Task: estimate the ML-r2SCAN+rVV10 with HSE06 band edges result for monoclinic La2Si2O7(011) grown on tetragonal RbAlF4(001).
Answer: valence band discontinuity ΔEv (positive if higher in La2Si2O7) 2.96 eV

Task: estimate the ML-HSE06 result for rhombohedral RbIO3 (rubidium iodate) in R3m.
Answer: electronic dielectric constant 3.12

Q: What does ML-r2SCAN give for a-(SiO2)0.621(Al2O3)0.2(Ta2O5)0.179 (remark: a learned potential made the glass)?
A: The predicted E_gap (incl. tail states) is 3.76 eV.

Q: What does ML-HSE06 give for a F vacancy defect in monoclinic Rb6TlPb4F15 in Pc (remark: further charges may be stable)?
A: The (1+/0) charge transition level above the VBM is 3.00 eV.